1. Ca$_8$Cu$_2$Pt in #12: ML-r²SCAN ρ × λ (worst axis) 29.0 ×10⁻¹⁶ Ω m²
2. Fm-3m SrF2(110) on P42/mnm FeF2(101): ML-r²SCAN+rVV10 shortest distance across the interface 2.06 Å